Surrogate-model predictions for possibly hypothetical materials (not simulated directly).

When La₂Gd₂YIrO₉ [P1] is calculated with ML-r2SCAN shifted to the HSE06 gap, the photon energy at which the direct absorption coefficient reaches 10 μm⁻¹ is 4.42 eV.

We ran ML-r2SCAN shifted to the HSE06 gap on NaLi₂GaN₂ [I4/mmm] and found that its photon energy at which the direct absorption coefficient reaches 10 μm⁻¹ is 4.01 eV.

When BaNaSrIO₂ [P-1] is calculated with ML-r2SCAN shifted to the HSE06 gap with spin–orbit coupling, the photon energy at which the direct absorption coefficient reaches 10 μm⁻¹ is 4.88 eV.

We ran ML-r2SCAN+U shifted to the HSE06 gap on CuInO(PO₄) [Pnma] and found that its photon energy at which the direct absorption coefficient reaches 10 μm⁻¹ is 4.73 eV.

When KLaPdO₃ [C2/m] is calculated with ML-r2SCAN shifted to the HSE06 gap, the photon energy at which the direct absorption coefficient reaches 10 μm⁻¹ is 3.69 eV.

When USn₂Cl₈ [C2/m] is calculated with ML-r2SCAN+rVV10 shifted to the HSE06 gap, the photon energy at which the direct absorption coefficient reaches 10 μm⁻¹ is 4.70 eV.

We ran ML-r2SCAN shifted to the HSE06 gap with spin–orbit coupling on Sr2BeUO6 [P21/c] and found that its photon energy at which the direct absorption coefficient reaches 10 μm⁻¹ is 4.84 eV.

When BaLaBiO₄ [Imma] is calculated with ML-r2SCAN shifted to the HSE06 gap, the photon energy at which the direct absorption coefficient reaches 10 μm⁻¹ is 4.17 eV.

We ran ML-r2SCAN+rVV10 shifted to the HSE06 gap on Ba₃La₃CdGe₂Br₂₁ [P-1] and found that its photon energy at which the direct absorption coefficient reaches 10 μm⁻¹ is 4.27 eV.

We ran ML-r2SCAN+U shifted to the HSE06 gap on Li2SnMo3O8 [P63mc] and found that its photon energy at which the direct absorption coefficient reaches 10 μm⁻¹ is 2.24 eV.

When C₁₉H₁₆FeOSe [P1] is calculated with ML-r2SCAN+rVV10 shifted to the HSE06 gap, the photon energy at which the direct absorption coefficient reaches 10 μm⁻¹ is 4.13 eV.

When Fe3Pb6BrCl2O9 [P21212] is calculated with ML-r2SCAN+U+rVV10 shifted to the HSE06 gap, the photon energy at which the direct absorption coefficient reaches 10 μm⁻¹ is 3.60 eV.